Formula	Space group	Case	Method	Percent of heat-carrying phonon scattering due to four-phonon processes
TaCu₃TeSe₃	R3m	300 K	ML-r²SCAN	9
GeTeS	P212121	at 300 K	ML-r2SCAN+rVV10	13
chromic sulfide	P3̄1c	300 K	ML-r²SCAN	3.2
Ga₆Sr₄O₁₂Te	I4̄3m	300 K	ML-r²SCAN	24
TaSrSbO₆	P3̄1c	300 K	ML-r²SCAN	5.1
Cr₂NbZr₂SbO₁₂	P3̄1c	300 K	ML-r2SCAN+U	4.1
BaCoCO₃F₂	P6₃/m	300 K	ML-r²SCAN	12
cesium cadmium vanadium selenide (Cs₃Cd₂VSe₆)	C2/c	300 K	ML-r2SCAN+rVV10	20